crystal, space group, functional, estimated energy band gap [eV]
cubic intermetallic AgRhIn3, Pm-3m, ML-DFT (r2SCAN), 0.00
tetragonal Br4 Gd1 I2 Li3, I-42m, ML-DFT (r2SCAN), 2.64
KNaSnP2O7, P21/c, ML-DFT (r2SCAN), 4.44
monoclinic Ba2 H12 Mn2 N7 Nb2, C2/m, ML-DFT (r2SCAN), 0.51
tetragonal strontium lanthanum boride (SrLaB12), P4/mmm, ML-DFT (r2SCAN), 0.00
monoclinic gold oxide (AuO), C2/c, ML-DFT (r2SCAN), 0.00
tetragonal Au1 Ca7 In9 Rh1 Sn7 Sr7, I4/mmm, ML-DFT (r2SCAN), 0.00
cubic cesium lanthanum silver bromide (Cs2LaAgBr6), Fm-3m, ML-r2SCAN+rVV10, 3.69
UMn4Ga8, I4/mmm, ML-DFT (r2SCAN), 0.00
Cs4MnRu4(ZnO3)8·8H2O, P-1, ML-r2SCAN+U+rVV10, 0.85
orthorhombic vanadium molybdenum boride (VMoB), Pnma, ML-DFT (r2SCAN), 0.00
tetragonal intermetallic Ba2In3GaAl4, P-4m2, ML-DFT (r2SCAN), 0.00
triclinic In7 O32 P8 Ti1, P1, ML-DFT (r2SCAN), 0.75
orthorhombic intermetallic MgNi2Bi, Cmcm, ML-r2SCAN+rVV10, 0.00
Ba6SrCaO6, Pm-3m, ML-DFT (r2SCAN), 0.00
Ta2Ir5Bi, Cmc21, ML-DFT (r2SCAN), 0.00